ML-DFT (r2SCAN) predicts that V3Sb2 [No. 166] has an electron-phonon resistivity at 300 K of 78 μΩ·cm.

ML-r2SCAN+rVV10 gives Te7O6F30 [No. 2] a CBM effective mass of 1.09 m_0.

ML-r2SCAN+rVV10 gives Tl4H8Br4O2Sn [Pbcn] a modulus of rigidity (G) of 6.8 GPa.

an ML model of a dielectric-dependent hybrid with spin–orbit coupling gives K0.5Ag0.5NbO3/LaAl0.25Sc0.75O3 on KNbO3(001) (remark: this method failed a lab check) a VBO (K0.5Ag0.5NbO3 relative to LaAl0.25Sc0.75O3) of 0.36 eV.

ML-DFT (r2SCAN) gives Pd3YbB2 [No. 162] a Drude plasma energy ħΩ_p of 2.88 eV.

ML-r2SCAN+rVV10 predicts that Pt(001) on Ta2B(101) (CuAl2 structure) (remark: this method failed a lab check) has a W_sep of 5.68 J/m2.

ML-DFT (r2SCAN) gives Fe8AlLa2Si5B [No. 22] a heat of formation of -0.32 eV atom⁻¹.

ML-r2SCAN+rVV10 predicts that C19H15NO2S [No. 2] has a hole effective mass mp* of 9.2 m_0.

ML-r2SCAN with HSE06's shift gives amorphous aluminum silicon yttrium oxide (Al0.52Si0.27Y0.21O1.635) (remark: a learned potential made the glass; this method failed a lab check) a predicted Tauc gap energy ET of 6.20 eV.

ML-r2SCAN+rVV10 predicts that the As (0001)/1L PtS2 contact has an unrelaxed work of separation W_sep of 0.28 J/m2.

ML-r2SCAN+rVV10 predicts that amorphous zirconium aluminum yttrium oxide (Zr0.41Al0.3Y0.29O1.705) (remark: a learned potential made the glass) has a modulus of elasticity of 133 GPa.

ML-DFT (r2SCAN) predicts that V_N^0 in TaMg2N3 [No. 36] (N-rich) has an E_form of 4.39 eV.